Estimates, from a fitted model

# ML-estimated Young modulus [GPa]; ML-estimated volume per atom [Å³/atom]; ML-estimated total thermal conductivity [W/mK]
Pm0.96Bi0.04: 47.7 32.9 6.5
Ta0.54Fe0.37Al0.018Ga0.072: 260 14.92 11
C6H8BN3: 17.3 10.16 3.6
LaIn5Pt: 92 24.2 38
SrB2Se9: 27.7 24.9 0.9
Pd5.81Ir0.19: 138 14.85 59
AlFe2: 194 12.28 30
ZrNb4C5: 473 11.36 38
Ti0.8W0.2C: 502 10.31 29
Tb2CaGa2O7: 161 12.91 2.8
As2CS (P63/mmc): 22.1 21.9 6.1
Ta0.9Fe0.1: 208 17.51 20
Dy0.4Zr0.6C0.94: 300 14.48 20
Fe0.32Mg0.68O: 229 9.73 8
ErTm2NbO7 (Cmcm): 207 12.82 1.0
Pr0.9Nd0.1Ga6: 93 19.84 18
Ti6Cu4N3O7: 200 10.98 3.3
Sr6RuO8: 142 15.84 2.9
Zr0.7Nb0.3C: 447 12.38 26
ZrNiP: 244 14.12 11
Co0.1Fe0.9B: 333 8.23 15
GdAl20V2: 139 16.75 13
Hf0.53V0.47C: 444 10.93 18
CSiTi2: 296 12.76 38
Gd5Mg5Rh12Fe3.67Ga0.33Si6: 168 16.17 13
VN0.9O0.1: 361 9.26 16
Ti0.62W0.38C: 521 10.25 31
Si0.85Sn0.015Ge0.15C1.017: 418 10.68 90
Sr3CaSi2: 52 31.7 1.3
Sc0.154In0.066Te0.33Se0.45: 43.4 27.3 1.9
Cd0.12Ba0.88O: 92 20.0 1.0
Fe6Ga31: 139 16.55 10